{"formula": "Pa₃Ge₂Sb", "sg": "Cmcm", "xc": "ML-r²SCAN+rVV10", "G-modulus [GPa]": 51}
{"formula": "Pd₅PbGe (001)", "sg": "I4/mmm", "xc": "ML-RPBE", "ΔE_OH* (RPBE) [eV]": 0.61}
{"formula": "BaCa₂P₂O₈", "sg": "R3̄", "xc": "ML-DFT-r2SCAN", "CBM effective mass [m_e]": 1.62}
{"formula": "NaMgF₃(101)/InF₃(011̄2) heterostructure", "xc": "ML-r²SCAN+rVV10 with HSE06 band edges", "valence band discontinuity ΔE_v (positive if higher in NaMgF₃) [eV]": 0.81}
{"formula": "Li3CaMnN3", "sg": "R-3", "xc": "ML-DD-RSH-CAM with spin-orbit coupling", "estimated energy gap [eV]": 3.16}
{"formula": "CrS (chromium monosulfide)", "sg": "P6₃/mmc", "xc": "ML-DFT-r2SCAN", "average linear thermal expansion coefficient at 300 K [10⁻⁶/K]": 14.8}
{"formula": "Zr2Pt2Au", "sg": "P4/mbm", "xc": "ML-DFT-r2SCAN", "incompressibility [GPa]": 174}
{"formula": "Zn₂Ni₁₁O₁₃", "sg": "Immm", "xc": "ML-r²SCAN+U", "incompressibility [GPa]": 209}